Neither calculated nor measured, every value below is a machine-learned model's estimate of what the named method would find. Some random noise has been added.

Within the surrogate r²SCAN+rVV10 approximation, the work of adhesion (energy per area to part the interface into relaxed surfaces, leaving the impurity where the energy is lower) for the Sn(100)/VC(001) boundary decorated with Cr at a dose of 1.0e15 cm^-2 (remark: this method has passed no lab check, and failed one on pairs that react) takes the value 2.9 J m⁻².
If you need the relaxed work of separation for the Bi(0001)/Mo-ended MoB₂(0001) stack with Al impurities at 1.4e15 cm⁻² between the layers (remark: not checked against measurements), surrogate r2SCAN gives 0.8 J m⁻².
The surrogate r2SCAN functional places the work of separation (relaxed separated slabs minus the joined interface, per unit area, with the impurity on its preferred side) for Be(0001)/MgF₂(101) with 6.9 Mg atoms per square nanometre between film and substrate (remark: not checked against measurements) at about 0.6 J m⁻².
Question: For Cu(111)/TeO₂(101) with B at 12.8 atoms per nm² between film and substrate (remark: this method failed a lab check: a work of adhesion's change between two substrates), what is the relaxed adhesion energy (work per area to split the interface, minimized over which surface keeps the impurity) in surrogate r²SCAN+rVV10? Answer: 1.7 J m⁻².
In the case of an interface holding H impurities at 1.0e15 cm⁻² between Pb(111) and AlF₃(011̄2) (remark: this method failed a lab check: a work of adhesion's change between two substrates), the relaxed interfacial work of separation from surrogate r²SCAN+rVV10 is 0.3 J m⁻².
This section concerns the W(110)/Nb₂O₅(111) boundary decorated with 10.9 atoms of B per square nanometre (remark: not checked against measurements), whose interfacial work of separation in surrogate r2SCAN is about 0.58 J m⁻².
What does surrogate r2SCAN give for the interfacial work of separation of an overlayer of Tl(0001) on MoSi₂(101) with 8.5e14 H atoms per square centimetre at the buried interface (remark: not checked against measurements)? 0.62 J m⁻².
In the case of In(101)/baddeleyite-structured ZrO₂(111) with N at an areal density of 11.5 nm^-2 between film and substrate (remark: this method failed a lab check: a work of adhesion's change between two substrates), the work of separation (relaxed, with the impurity staying on whichever surface gives the lower energy) from surrogate r²SCAN+rVV10 is about 0.74 J m⁻².
Note on the Pd(001)/SnO₂(110) interface with 3/4 ML of Ti (remark: not checked against measurements): relaxed work of separation (impurity left on the energetically preferred surface) with surrogate r2SCAN is about 2.5 J m⁻².
In this work, the relaxed interfacial work of separation for the Cr(110)/WB(112) stack with 7.8 atoms of Cr per square nanometre between the layers (remark: this method has passed no lab check, and failed one on pairs that react) at the surrogate r²SCAN+rVV10 level is about 3.4 J m⁻².
The surrogate r2SCAN functional places the work of separation for Cu(111)/Cu₂O(111) with 9.7 atoms/nm² of Ti between film and substrate (remark: not checked against measurements) at 1.94 J m⁻².
Surrogate r2SCAN | an overlayer of TiN(001) on NiGe(210) with an amount of F equivalent to 0.38 ML at the buried interface (remark: not checked against measurements) | relaxed separation work (lower of the values for leaving the impurity on the film or on the substrate) | about 0.20 J m⁻²
The relaxed work of adhesion that surrogate r2SCAN assigns to the Sb(0001)/Sr₂TiO₄(001) junction incorporating F at a coverage of 1.29 ML (remark: not checked against measurements) is about 0.7 J m⁻².
